Estimated by a model fitted to DFT

Within ML-r2SCAN, vacancy-mediated La_Zn (V_Zn partner) with charge -1 in zinc-blende ZnSe is found to have a migration enthalpy of 1.79 eV.